Estimates, from a fitted model

# ML-estimated compression modulus [GPa]; ML-estimated melting point [K]
CaFe$_2$Sb$_2$: 56 1400
BaPd3S4: 76 1400
ZnFeAsF: 82 1200
CoInO$_3$: 204 1800
HoP5: 66 1300
LaFe$_{1.97}$Mn$_{0.03}$: 75 1200
CeSi$_4$Cu$_9$: 129 1400
Ir$_{0.38}$Ru$_{0.62}$: 325 2500